Machine-learning estimates, not calculations

With ML-predicted HSE06, we obtain for Ba on Zr's site next to Sc on Zr's site in monoclinic ZrO2 (space group P21/c) a binding energy (positive if they attract) (Fermi level at the host's own trapped hole's level) of 0.18 eV.
Calculations on Cr_i diffusion in hexagonal SiC (space group P63mc) (4H, charge state +3) with ML-predicted r2SCAN yield a migration barrier of 2.84 eV.